# ML estimates for real and hypothetical materials

| Formula | Theory | Remark | Result |
|---|---|---|---|
| BiScO3/PbZrO3 (substrate: PbSnO3(001)) | an ML model of a dielectric-dependent hybrid+SOC | this method failed a lab check | band offset CBM(PbZrO3) − CBM(BiScO3) 0.2 eV |
| β-(AlxGa1−x)2O3 (x = 0.75)/β-(InxGa1−x)2O3 (x = 0.125) (substrate: β-AlGaO3(−201)) | an ML model of a dielectric-dependent hybrid+SOC | this method failed a lab check | band offset CBM(β-In0.25Ga1.75O3) − CBM(β-Al1.5Ga0.5O3) -1.4 eV |
| β-(AlxGa1−x)2O3 (x = 0.125)/β-AlxIn1−xGaO3 (x = 0.5) (substrate: β-Al0.5In0.5GaO3(010)) | an ML model of a dielectric-dependent hybrid+SOC | this method failed a lab check | band offset CBM(β-Al0.5In0.5GaO3) − CBM(β-Al0.25Ga1.75O3) -0.2 eV |
| SrSnO3/LaAlxSc1−xO3 (x = 0.5) (substrate: PbHfO3(001)) | an ML model of a dielectric-dependent hybrid+SOC | this method failed a lab check | band offset CBM(LaAl0.5Sc0.5O3) − CBM(SrSnO3) 2.6 eV |
| PbSnO3/SrHfxSn1−xO3 (x = 0.25) (substrate: AgNbO3(001)) | an ML model of a dielectric-dependent hybrid+SOC | this method failed a lab check | band offset CBM(SrHf0.25Sn0.75O3) − CBM(PbSnO3) 1.3 eV |
| BiYO3/SrHf0.25Ti0.75O3 on La0.5Y0.5LuO3(001) | an ML model of a dielectric-dependent hybrid+SOC | this method failed a lab check | band offset CBM(SrHf0.25Ti0.75O3) − CBM(BiYO3) -0.9 eV |
| β-(AlxGa1−x)2O3 (x = 0.625)/β-Ga2O3 (substrate: β-Ga2O3(−201)) | an ML model of a dielectric-dependent hybrid+SOC | this method failed a lab check | band offset CBM(β-Ga2O3) − CBM(β-Al1.25Ga0.75O3) -1.0 eV |
| BaSnO3/SrZr0.75Hf0.25O3 on Sr0.5Ca0.5HfO3(001) | an ML model of a dielectric-dependent hybrid+SOC | this method failed a lab check | band offset CBM(SrZr0.75Hf0.25O3) − CBM(BaSnO3) 2.8 eV |
| BaTiO3/NaSbO3 (substrate: AgNbO3(001)) | an ML model of a dielectric-dependent hybrid+SOC | this method failed a lab check | band offset CBM(NaSbO3) − CBM(BaTiO3) -1.1 eV |
| NaSbO3/KTaO3 (substrate: Ba0.5Pb0.5Hf0.75Ge0.25O3(001)) | an ML model of a dielectric-dependent hybrid+SOC | this method failed a lab check | band offset CBM(KTaO3) − CBM(NaSbO3) 1.4 eV |
| Ca0.5Pb0.5Zr0.5Hf0.5O3/KTaO3 (substrate: KTaO3(001)) | an ML model of a dielectric-dependent hybrid+SOC | this method failed a lab check | band offset CBM(KTaO3) − CBM(Ca0.5Pb0.5Zr0.5Hf0.5O3) -1.8 eV |
| KTaO3/Sr0.5Ca0.5Sn0.25Ti0.75O3 (substrate: AgTa0.75Nb0.25O3(001)) | an ML model of a dielectric-dependent hybrid+SOC | this method failed a lab check | band offset CBM(Sr0.5Ca0.5Sn0.25Ti0.75O3) − CBM(KTaO3) 0.3 eV |
| K0.5Ag0.5Nb0.75Sb0.25O3/KNbO3 (substrate: YLuO3(001)) | an ML model of a dielectric-dependent hybrid+SOC | this method failed a lab check | band offset CBM(KNbO3) − CBM(K0.5Ag0.5Nb0.75Sb0.25O3) -0.1 eV |
| LaScO3/SrSnO3 (substrate: SrTiO3(001)) | an ML model of a dielectric-dependent hybrid+SOC | this method failed a lab check | band offset CBM(SrSnO3) − CBM(LaScO3) -2.4 eV |
| β-Al1.25Lu0.75O3/β-Lu0.75Ga1.25S3 on β-Al1.5In0.25Ga0.25O3(001) | an ML model of a dielectric-dependent hybrid+SOC | this method failed a lab check | band offset CBM(β-Lu0.75Ga1.25S3) − CBM(β-Al1.25Lu0.75O3) -1.4 eV |
| BaxPb1−xZrO3 (x = 0.5)/SrZrO3 (substrate: SrZr0.75Sn0.25O3(001)) | an ML model of a dielectric-dependent hybrid+SOC | this method failed a lab check | band offset CBM(SrZrO3) − CBM(Ba0.5Pb0.5ZrO3) 0.7 eV |